# Predictions of a model fitted to DFT for known or invented materials

Crystal, Symmetry, Theory, Electronic dielectric constant
K₃Bi₂SbF₁₂, Pna2₁, ML-DFT-r2SCAN, 2.6
YScAl₂Si₂O₁₀, P3̄1m, ML-DFT-r2SCAN, 3.2